Q: What does ML-r²SCAN+rVV10 give for the PaIr3(100)/NiF2(101) interface (remark: this method failed a lab check)?
A: The W_sep is 1.73 J/m^2.

Task: estimate the ML-DFT-r2SCAN result for PtSb on In2AsP(110).
Answer: interface energy E_int 0.47 J/m^2

Q: What does ML-r²SCAN with hybrid band edges give for the InGaAs2–a-Si0.8Tm0.2O1.9 interface (remark: a learned potential made the glass; this method failed a lab check; 4f levels left out)?
A: The conduction-band edge of the insulator above that of the semiconductor is 4.21 eV.

Q: What does ML-DFT-r2SCAN give for Cd-doped Ni at 900 K?
A: The intergranular segregation free energy is -0.72 eV.

Task: estimate the ML-DFT-HSE06 result for a Ge-on-Al substitution (Ge_Al) in AlO4RbSi (Pna2_1) (remark: further charges may be stable).
Answer: donor level (1+/0) above E_v 4.68 eV

Task: estimate the ML-DFT-r2SCAN result for the Be3Ta/a-SiO2 interface (remark: a learned potential made the glass; this method failed a lab check).
Answer: effective work function (EWF) 3.94 eV

Task: estimate the ML-DD-RSH-CAM result for Mg on Nd's site in RbNdMo2O8 (Pbcn) (remark: further charges may be stable; 4f levels left out).
Answer: acceptor level (0/1−) above E_v 2.67 eV

Q: What does ML-DFT-r2SCAN give for Cr4Ta3W2 (P-1)?
A: The plasma frequency is 3.54 eV.